Surrogate-model predictions

P4/mmm MnIr(112) on top of Immm Na2PtO2(001) | ML-r2SCAN+rVV10 (remark: this method failed a lab check: work of separation) | work of separation: 1.29 J/m^2
P6_3/mcm Nb5N6(10-12) on top of I4_1md TaAs(001) | ML-r2SCAN+rVV10 | work of separation: 3.92 J/m^2
Cr(110)/ZrC(110) interface | ML-r2SCAN+rVV10 (remark: this method has passed no lab check, and failed one on pairs that react) | work of separation: 4.49 J/m^2
P6_3/mmc Cr2AlC(10-10) on top of Pm-3m YPt3(110) | ML-r2SCAN+rVV10 | work of separation: 3.25 J/m^2
P6/mmm VB2(10-12) on P42/mnm FeGa3(101) | ML-r2SCAN+rVV10 (remark: this method failed a lab check: work of separation) | work of separation: 4.28 J/m^2
P4/mmm Ba2Nb5O9(001) on Fm-3m SnF3(100) | ML-r2SCAN+rVV10 (remark: this method failed a lab check: work of separation) | work of separation: 2.4 J/m^2
I4/mcm RbN3(001) on top of I4/mmm PbF4(001) | ML-r2SCAN+rVV10 | work of separation: 0.88 J/m^2
I4/mcm Zr2Ni(101) on top of P6_3/mmc Re(10-11) | ML-r2SCAN+rVV10 | work of separation: 5 J/m^2
Fm-3m Pt(111) on top of Fm-3m YH2(110) | ML-r2SCAN+rVV10 | work of separation: 3.09 J/m^2
Pnma GaO2H(100) on top of Fd-3m Ge(100) | ML-r2SCAN+rVV10 | work of separation: 0.55 J/m^2
R-3m PdCoO2(01-12) on top of Pnma HfSi(001) | ML-r2SCAN+rVV10 | work of separation: 2.5 J/m^2
C2/m NbSb2(10-1) on top of F-43m BN(100) | ML-r2SCAN+rVV10 (remark: this method failed a lab check: work of separation) | work of separation: 0.94 J/m^2
P3121 GeO2(10-10) on Fm-3m CaF2(111) | ML-r2SCAN+rVV10 | work of separation: 1.3 J/m^2
Pt(111)/Mo-terminated Mo2B(001) interface | ML-r2SCAN+rVV10 (remark: this method has passed no lab check, and failed one on pairs that react) | work of separation: 5.8 J/m^2
Pm-3m MgPd(111) on Fm-3m NdSb(100) | ML-r2SCAN+rVV10 | work of separation: 1.73 J/m^2
C2/m NbTe2(20-1) on top of Cmm2 V2MoO8(010) | ML-r2SCAN+rVV10 (remark: this method failed a lab check: work of separation) | work of separation: 0.4 J/m^2
P6_222 TaGe2(0001) on top of Fm-3m K2Te(111) | ML-r2SCAN+rVV10 (remark: this method failed a lab check: work of separation) | work of separation: 0.51 J/m^2
I4/mmm Gd2BiO2(001) on top of I4/mmm In(101) | ML-r2SCAN+rVV10 | work of separation: 1.61 J/m^2
Fddd TiSi2(001) on top of C2/c Nb2O5(100) | ML-r2SCAN+rVV10 (remark: this method failed a lab check: work of separation) | work of separation: 1.64 J/m^2
Pm-3m NiAl(110) on Pm-3n Mo3Si(110) | ML-r2SCAN+rVV10 | work of separation: 4.31 J/m^2
Pnma Cr3C(001) on P6/mmm NbB2(11-20) | ML-r2SCAN+rVV10 | work of separation: 5.86 J/m^2
P6_3/mmc Ti(10-10) on top of I4/mmm In(001) | ML-r2SCAN+rVV10 | work of separation: 3 J/m^2
Fm-3m LiCl(100) on top of P2_1 HfZrO4(001) [ferroelectric hafnia (100)] | ML-r2SCAN+rVV10 | work of separation: 1.1 J/m^2
Pm-3m Sc3InN(100) on Fd-3m MgCu2(100) | ML-r2SCAN+rVV10 | work of separation: 2.56 J/m^2